# Approximate values from a learned model for real and hypothetical materials (not first-principles results)

1. InGaP (In content 75%)–In0.125Al0.375Ga0.5As heterointerface on a (001) AlAs0.5P0.5 substrate: ML-HSE06 + SOC (remark: this method failed a lab check) valence band offset (In0.75Ga0.25P relative to In0.125Al0.375Ga0.5As) -0.25 eV
2. InAlN (In content 12.5%)–InGaN (In content 25%) heterointerface on a (10−10) Al0.875Ga0.125N substrate: ML-HSE06 + SOC (remark: this method failed a lab check) valence band offset (In0.125Al0.875N relative to In0.25Ga0.75N) -0.83 eV